{"formula": "amorphous Se95Ba5", "xc": "ML-r2SCAN", "remark": "a learned potential made the glass", "static dielectric constant ε0": 9.5}
{"formula": "amorphous Al56H36N8 at 1.725 g/cm³", "xc": "ML-r2SCAN", "remark": "a learned potential made the glass", "static dielectric constant ε0": 9.7}
{"formula": "amorphous Ta2O5–SrO (37 mol% Ta2O5, 63 mol% SrO)", "xc": "ML-r2SCAN", "remark": "a learned potential made the glass", "static dielectric constant ε0": 14.3}
{"formula": "amorphous B2O3-Y2O3 (molar ratio 60:40)", "xc": "ML-r2SCAN", "remark": "a learned potential made the glass", "static dielectric constant ε0": 10.0}